Machine-learning estimates (not first-principles results):

When Mg2YO2(BO3) (Pbam, no. 55) is calculated with ML-r2SCAN shifted to the HSE06 gap, the 589 nm birefringence is 0.035.

We ran ML-r2SCAN shifted to the HSE06 gap + spin-orbit coupling on K2MgAt4 (I4/mmm, no. 139) and found that its 589 nm birefringence is 0.0121.

We ran ML-r2SCAN shifted to the HSE06 gap on the lithium platinum sulfide Li2PtS3 (C2/m, no. 12) and found that its 589 nm birefringence is 0.44.

We ran ML-r2SCAN+U+rVV10 shifted to the HSE06 gap on Fr3Cs3Mo2W2Cl18 (P21/m, no. 11) and found that its 589 nm birefringence is 0.033.

We ran ML-r2SCAN shifted to the HSE06 gap on BaLaON (Pca21, no. 29) and found that its 589 nm birefringence is 0.084.

We ran ML-r2SCAN+rVV10 shifted to the HSE06 gap on the cadmium manganese aluminum sulfide CdMnAl4S8 (Cmm2, no. 35) and found that its 589 nm birefringence is 0.032.

We ran ML-r2SCAN+rVV10 shifted to the HSE06 gap on Cs3C9S7Br8N5 (P21/c, no. 14) and found that its 589 nm birefringence is 0.28.

We ran ML-r2SCAN+rVV10 shifted to the HSE06 gap on C9H6N3O7Tb (P-1, no. 2) and found that its 589 nm birefringence is 0.48.

We ran ML-r2SCAN+U shifted to the HSE06 gap on the nickel manganese aluminum oxide NiMnAl2O6 (P-1, no. 2) and found that its 589 nm birefringence is 0.119.

We ran ML-r2SCAN shifted to the HSE06 gap on K15TiTl3SnF24 (P1, no. 1) and found that its 589 nm birefringence is 0.0134.

When the francium lithium gadolinium iodide Fr2LiGdI6 (Fm-3m, no. 225) is calculated with ML-r2SCAN+rVV10 shifted to the HSE06 gap, the 589 nm birefringence is 0.0041.

When S10H12Br6N4O (Fdd2) is calculated with ML-r2SCAN+rVV10 shifted to the HSE06 gap, the 589 nm birefringence is 0.25.

We ran ML-r2SCAN shifted to the HSE06 gap on CuMgPdO4 (P1) and found that its 589 nm birefringence is 0.45.

When B2OS2 (C2/m, no. 12) is calculated with ML-r2SCAN+rVV10 shifted to the HSE06 gap, the 589 nm birefringence is 0.59.

We ran ML-r2SCAN+U shifted to the HSE06 gap on the strontium manganese oxide SrMnO2 (Pmmn, no. 59) and found that its 589 nm birefringence is 0.035.

When SiTa3(NO4)6 (R3, no. 146) is calculated with ML-r2SCAN shifted to the HSE06 gap, the 589 nm birefringence is 0.047.